I2 Te1 [#12] was studied in ML-r2SCAN+rVV10, where its first-moment Debye temperature equals 150 K.
Within ML-DFT (r2SCAN), Hf6 Ir2 Ni1 Pd1 Rh2 [#186] is found to have a N(EF) with SOC of 0.601 per eV per atom.
Within ML-r2SCAN+rVV10, Mg1 Sb1 Tb1 [#139] is found to have a (ρλ)_max (worst transport axis) of 79 ×10⁻¹⁶ Ω m².
S2 Si3 [#60] was studied in ML-r2SCAN+SOC, where its CB spin-splitting coefficient α equals 0.0000 eV Å.
AgClF6 [P21] was studied in ML-r2SCAN+rVV10 shifted to the HSE06 gap, where its direct absorption onset at α = 1 μm⁻¹ equals 3.35 eV.
Within ML-DFT (r2SCAN), Hf2ZrSc2Pd2 [P-3] is found to have a lowest plasmon energy ħω_pl of 13.1 eV.
Within ML-r2SCAN+rVV10, hexagonal Si3N4 (0001) deposited on Y6WO12 (10-11) is found to have an interfacial dipole of 1.96 eV.
Al6 Ba1 Cu4 [#187] was studied in ML-DFT (r2SCAN), where its Debye sound velocity vD equals 3.72 km/s.
Mn2 N1 Ni1 Pt1 [#123] was studied in ML-DFT (r2SCAN), where its cohesive energy Ec including the spin-orbit interaction equals 4.72 eV atom⁻¹.
Within ML-DFT (r2SCAN), Al5 As2 In12 [#166] is found to have a Fermi-surface rms average of vF of 7.01 ×10⁵ m/s.
Within ML-r2SCAN shifted to the HSE06 gap, Na2 O13 Pb1 Ra1 V4 [#125] is found to have a constringence of 22.2.
TiSi2 (010) [Fddd] deposited on Ir2Si (100), fit 3 was studied in ML-r2SCAN+rVV10, where its contact potential difference Φ(TiSi2) − Φ(Ir2Si) equals -0.25 eV.